Estimated by a model fitted to DFT

Within ML-estimated r²SCAN+rVV10, ZrSi(010) on MgTi2O5(001) (remark: this method failed a lab check: work of separation) is found to have a separation work of 0.9 J/m².
LaMg2(111) on cubic TaN(100) was studied in ML-estimated r²SCAN+rVV10, where its separation work equals 2.1 J/m².
Within ML-estimated r²SCAN+rVV10, a Tl(0001)/Al-ended LiAlO2(101) stack (remark: this method failed a lab check: a work of adhesion's change between two substrates) is found to have an ideal work of separation (W_sep) of 0.7 J/m².
Within ML-estimated r²SCAN+rVV10, a Pb(001)/NbSi2(0001) stack (remark: this method has passed no lab check, and failed one on pairs that react) is found to have an ideal work of separation (W_sep) of 1.6 J/m².
PtSn2(110) on Sb2Se3(100) was studied in ML-estimated r²SCAN+rVV10 (remark: this method failed a lab check: work of separation), where its separation work equals 0.5 J/m².
Within ML-estimated r²SCAN+rVV10, Fm-3m TbAs(100) on C2/m Lu2Si2O7(110) (remark: this method failed a lab check: work of separation) is found to have a separation work of 0.9 J/m².
Within ML-estimated r²SCAN+rVV10, TaNi3(010) on hexagonal MoTe2(0001) (remark: this method failed a lab check: work of separation) is found to have a separation work of 1.8 J/m².
Hf3AlN(010) on Se(10-10) was studied in ML-estimated r²SCAN+rVV10 (remark: this method failed a lab check: work of separation), where its separation work equals 4.3 J/m².
KAuO2(010) on AgAlO2(10-10) was studied in ML-estimated r²SCAN+rVV10, where its separation work equals 0.4 J/m².
TaC(100) on TaTe4(100) was studied in ML-estimated r²SCAN+rVV10, where its separation work equals 0.8 J/m².
Within ML-estimated r²SCAN+rVV10, Im-3m Li(100) on P4/nmm BiOCl(001) (remark: this method failed a lab check: work of separation) is found to have a separation work of 0.8 J/m².
Within ML-estimated r²SCAN+rVV10, Cu(111) on VFeSb(100) (remark: this method failed a lab check: work of separation) is found to have a separation work of 2.6 J/m².
Within ML-estimated r²SCAN+rVV10, NbGa3(112) on ZrB12(100) is found to have a separation work of 3.3 J/m².
Fm-3m Cu(100) on Cmmm Ta5B6(111) was studied in ML-estimated r²SCAN+rVV10, where its separation work equals 3.7 J/m².
CaCd2Sb2(0001) on Ge(100) was studied in ML-estimated r²SCAN+rVV10, where its separation work equals 1 J/m².
Pd(001) on TiAl-ended Ti3AlC(001) (antiperovskite structure) was studied in ML-estimated r²SCAN+rVV10 (remark: this method has passed no lab check, and failed one on pairs that react), where its ideal work of separation (W_sep) equals 4.5 J/m².